Surrogate-model predictions

4H-SiC, pair made of Ba on the C site and Ge on the C site / surrogate HSE06 / pair binding energy for (Ba$_\text{C}$-Ge$_\text{C}$)[-1] formed from Ba$_\text{C}$[-1] + Ge$_\text{C}$[0] (positive if bound): 0.3 eV
MgO (Fm-3m), Ga on Mg's site next to interstitial Fe / estimated HSE06 / pair binding energy for (Ga$_\text{Mg}$-Fe$_\text{i}$)[+4] formed from Ga$_\text{Mg}$[+1] + Fe$_\text{i}$[+3] (positive if bound): -1.18 eV
cubic diamond (C), pair made of a substitutional As impurity and N in an interstitial position / estimated HSE06 / pair binding energy for (As$_\text{C}$-N$_\text{i}$)[+2] formed from As$_\text{C}$[+1] + N$_\text{i}$[+1] (positive if bound): -0.88 eV
zinc-blende SiGe, pair made of Sb on the Si site and Li in an interstitial position, ordered alloy phase / surrogate HSE06 / pair binding energy for Fermi energy at the valence band edge (positive if bound): -0.28 eV